Surrogate-model predictions

* SnO2 (P42/mnm), interstitial Bi diffusion, rutile, charge +3: surrogate r2SCAN activation energy for migration 1.47 eV